compound & symmetry & method & total DOS at the Fermi energy [per eV per atom] \\
\hline
ScSnO2 & R-3m & ML-r²SCAN & 0.120 \\
TaV7Zn7InTe40Rh16 & Cm & ML-r²SCAN+rVV10 & 0.206 \\